A fitted model's guesses for known or invented materials:

We ran ML-r2SCAN+rVV10 on amorphous Sb32Te43Se25 (at.%) (remark: a learned potential made the glass) and found that its mass density is 5.63 g/cm³.